Approximate values: calculated results with some random noise added.

Evaluating the energy barrier for migration along [0 0 1] for diffusion of interstitial Au in zircon-type HfSiO4 (q=+1) with approximate r²SCAN gives 0.41 eV.
This section concerns a F atom occupying an O lattice site adjacent to a F atom occupying an O lattice site in sinoite (Si2N2O), whose binding energy of the complex for Fermi energy at the valence band edge (energy cost of separating the pair) in approximate HSE is -0.54 eV.
In the approximate HSE description of migration of the Si_Ga–V_Ga pair in zinc-blende GaP (q=-2), the E_mig for 3D diffusion is about 3.0 eV.
If approximate r²SCAN is used for Li on Al's site next to interstitial H in wurtzite AlN (P63mc), the resulting metastable (-2/-3) thermodynamic transition level above the valence band edge is about 3.26 eV.
For migration of the Cl_O–V_O pair in zircon-type HfSiO4 (q=+1) (remark: At the highest saddle the closed shell isn't the lowest electronic state), we find the approximate r²SCAN maximum saddle-point energy of jumps in which the solute moves to be 4.55 eV.
Estimated dopant–vacancy binding energy (positive for a bound pair) for migration of the Re_Ti–V_Ti pair in hcp Ti (approximate r²SCAN): 0.3 eV.
The barrier height Φ_Bn obtained with approximate r²SCAN+rVV10 with HSE06 band edges for Re(0001) on Hf-ended SrHfO3(010) (orthorhombic perovskite structure) is 2.5 eV.
In approximate PBE0, the (+2/+1) thermodynamic transition level above the valence band edge associated with a C atom occupying an O lattice site adjacent to an O-site vacancy in alpha-Al2O3 is about 2.87 eV.
Modelling orthorhombic RuP2(010) with a hexagonal LaBr3(10-10) overlayer with approximate r²SCAN+rVV10 with HSE06 band edges, one finds that the barrier height for electrons going from RuP2 to LaBr3 is 2.39 eV.
The value we adopt for the approximate HSE metastable (+2/+1) thermodynamic transition level below the conduction band edge of an O atom occupying a N lattice site adjacent to a P atom occupying a Si lattice site in β-Si3N4 is about 3.54 eV.
Note on Si on Y's site next to Si on Y's site in cubic Y2O3 (Ia-3): (+3/+2) thermodynamic transition level above the valence band edge with approximate HSE is about 0.38 eV.
Based on approximate HSE, the metastable donor ionization energy (+1/0) for a S atom occupying an O lattice site adjacent to a native O interstitial in beta-Ga2O3 (C2/m, No. 12) is estimated at 2.23 eV.
